compound, symmetry, case, theory, remark, VBM depth below vacuum [eV]
BaSr2Ge3Au6Se12, No. 62, (121) face, ML-r²SCAN+rVV10, -, 5.5
Sn2B2O5, P1, (10-1) surface, ML-r2SCAN, -, 5.4
Ac4As2Se3, P-3m1, (11-26) surface, ML-r2SCAN, -, 4.4
La3MoO6, No. 5, (13-1) face, ML-r2SCAN, -, 2.8
ZnB2Se4, No. 50, (001) face, ML-r²SCAN+rVV10, -, 5.7
BaAg2S2, No. 62, (001) face, ML-r²SCAN+rVV10, -, 4.4
GeSi2O2, No. 5, (111) face, ML-r2SCAN, -, 5.2
Mg2TeBr2, No. 166, (0001) face, ML-r²SCAN+rVV10, -, 5.6
Cd5SrSe6, P-1, (31-2) surface, ML-PBEsol, -, 5.4
Na2PaTi2NbO10, No. 139, (001) face, ML-r2SCAN, -, 5.8
Ca5Si2As6, No. 55, (110) face, ML-r²SCAN+rVV10, -, 2.6
ZnMnSe2, No. 26, (010) face, ML-r2SCAN, -, 6.0
CrO3 (chromium(VI) oxide), No. 168, (10-10) face, ML-r²SCAN+U, -, 8.7
Cs2HgSnSe4, No. 121, (001) face, ML-r2SCAN, -, 4.0
Zn2Dy2O5, P-4m2, (001) surface, ML-r2SCAN, 4f levels left out, 5.9
CuPmO3, No. 14, (100) face, ML-r2SCAN, 4f levels left out, 5.5
Rb3Ba2Cl7, I4/mmm, (001) surface, ML-r²SCAN+U+rVV10, -, 6.5
CsK2InNb2O8, No. 164, (0001) face, ML-r2SCAN, -, 6.1
ErSeF, P4/nmm, (001) surface, ML-r2SCAN, 4f levels left out, 6.7
Sr4HfSnAs2S11, No. 14, (100) face, ML-r²SCAN+rVV10, -, 5.4
Ag2CdSiSeS3, No. 65, (131) face, ML-r2SCAN, -, 5.7
Mg2CdSe3, Fdd2, (010) surface, ML-r²SCAN+rVV10, -, 6.4
Zn2InGaO5, No. 24, (012) face, ML-r²SCAN+rVV10, -, 6.2
Rb2MoS4 (rubidium tetrathiomolybdate), No. 62, (001) face, ML-r²SCAN+rVV10, -, 5.2
SrSe3O8, No. 84, (110) face, ML-r2SCAN, -, 6.2
KBeN, No. 64, (100) face, ML-r2SCAN, -, 1.3
LiMg4Sc(PO4)4, No. 2, (001) face, ML-r2SCAN, -, 7.4
Tl2Nb3Cl9, No. 12, (100) face, ML-r2SCAN, -, 4.8
BiCo2GaO5, No. 63, (001) face, ML-r²SCAN+U, -, 4.5
SrV4O9, No. 85, (001) face, ML-r2SCAN, -, 3.2
SbSeI (antimony selenoiodide), No. 62, (101) face, ML-r²SCAN+D4, -, 5.9
LuAsO4, I41/a, (001) surface, ML-r²SCAN+rVV10, -, 7.8